Estimates for ideal, clean interfaces

compound  theory  remark  work of separation [J/m²]
film of CdCl2(0001) on InF3(0001)  ML-predicted r2SCAN+rVV10  -  0.1
film of TiIr3(111) on MgPdF6(0001)  ML-predicted r2SCAN+rVV10  this method failed a lab check: work of separation  3.5
film of K2PdCl6(111) on Pb3O4(110)  ML-predicted r2SCAN+rVV10  -  0.35
film of YMg(110) on HfO2(010) [Pbca]  ML-predicted r2SCAN+rVV10  this method failed a lab check: work of separation  2.29
film of ScPt(110) on Ta2O5(100)  ML-predicted r2SCAN+rVV10  this method failed a lab check: work of separation  1.96
Cmcm SrSn(111) on Im-3m W(111)  ML-predicted r2SCAN+rVV10  -  2.21
film of Ti6Ge5(011) on MgCl2(0001)  ML-predicted r2SCAN+rVV10  this method failed a lab check: work of separation  0.22
film of CoSi(110) on Cu2O(110)  ML-predicted r2SCAN+rVV10  this method failed a lab check: work of separation  2.5
P63/mmc Sr(0001) on Pm-3m HoTl(110)  ML-predicted r2SCAN+rVV10  -  1.4
film of BaSnO3(100) on cubic CuI(100)  ML-predicted r2SCAN+rVV10  -  0.84
P4/mmm CoPt(001) on Fm-3m SnTe(100)  ML-predicted r2SCAN+rVV10  this method failed a lab check: work of separation  2.5
I4/mmm TiAl3(001) on I4/mcm Ta2B(101)  ML-predicted r2SCAN+rVV10  -  4.18
film of Xe(110) on SnTe(110)  ML-predicted r2SCAN+rVV10  -  0.2
film of PdSb2(110) on Pt(100)  ML-predicted r2SCAN+rVV10  -  3.32
Fd-3m ScNi2(110) on Im-3m W(110)  ML-predicted r2SCAN+rVV10  -  4.68
film of ScTe(10-10) on hexagonal NbN(10-11)  ML-predicted r2SCAN+rVV10  -  1.67